This document contains no calculations or measurements, only machine-learned estimates of what each named method would give. Some random noise has been added.

The ML-DFT-r2SCAN value of the segregation energy per atom (most stable interface position minus a position inside the semiconductor) for the Na interstitial at the interface of Hf0.6Mg0.4O1.6 on Si (001) (remark: an idealized interface; a learned potential made the glass) is -3.4 eV.
For reference, the ML-DFT-r2SCAN segregation energy (final minus initial energy as the dopant leaves the semiconductor interior for the best interface site) for interstitial B located at the Si (110)/Pd boundary (remark: an idealized interface) is -2.9 eV.
If ML-DFT-r2SCAN is used for the RuAl (110)/SrHfO3 (001) boundary decorated with a sheet density of 1.3e15 Ti atoms per cm² (remark: not checked against measurements), the resulting work of adhesion (energy per area to part the interface into relaxed surfaces, leaving the impurity where the energy is lower) is 2.1 J/m2.
The ML-DFT-r2SCAN functional places the work of separation for V (110) bonded to V-terminated SrVO3 (001) with Cl impurities at 1.0e15 cm⁻² in between (remark: not checked against measurements) at about 0.2 J/m2.
Modelling a vacancy decorated with three Te on adjacent substitutional sites in diamond cubic Si (Fd-3m) with an extra Ti atom between lattice sites attached with ML-DFT-HSE06, one finds that the neutral-interstitial binding energy is 1.2 eV.
For reference, the ML-r2SCAN+rVV10 relaxed interfacial work of separation for the Ta (110)/HfC (001) boundary decorated with 1.0e15 F atoms per square centimetre (remark: this method has passed no lab check, and failed one on pairs that react) is about 0.8 J/m2.
Turning to one vanadium atom in an interstitial position located at the Si (111)/LaCu2 (relaxed from COD 1524225) boundary (remark: an idealized interface), the ML-DFT-r2SCAN energy of segregation (dopant at the optimal interface site minus dopant in the semiconductor) amounts to -1.49 eV.
